Estimates, from a fitted model

# ML-estimated formation enthalpy per atom [eV/atom]; ML-estimated thermal conductivity [W m⁻¹ K⁻¹]; ML-estimated average atomic volume [Å³]
LiClO3: -0.78 1.71 12.67
TiSi$_3$: -0.45 40.1 14.28
Mn2Bi: 0.03 3.71 20.1
ErSi$_3$: -0.42 22.0 17.14
Ca3AlBr9: -2.1 0.69 32.3
MgP: -0.68 3.64 19.67
In$_2$Rh: -0.41 31.5 19.42
La$_6$WO$_{12}$: -3.5 2.16 15.75
Ni$_3$OsCl$_{10}$: -0.9 1.79 21.5
YGe$_2$: -0.66 14.3 20.6
Fe$_3$Co$_9$Sn: -0.08 43.0 12.03
Be$_5$O: -0.73 54 7.84
CeCa$_3$: -0.01 20.1 41.7
CuSb$_6$: 0.02 12.7 28.3
KBrCl$_4$ [#140]: -0.8 0.70 29.3
Cs$_2$NaCeBr$_6$: -2.2 0.58 37.7
Bi15S22 [C2/m]: -0.29 0.94 25.2
Ir0.94Nb0.06 [Fm-3m]: -0.08 77 14.31
Ba0.45K0.55O2: -1.5 1.46 17.50
Tm$_{0.95}$La$_{0.05}$H$_{1.9}$: -0.75 41.6 11.40
GePt$_2$: -0.39 67 16.12
BiCl$_2$: -0.9 0.88 28.0
NbH$_4$F: -0.63 5.0 9.29
MnTePb$_2$O$_6$: -1.4 1.68 13.43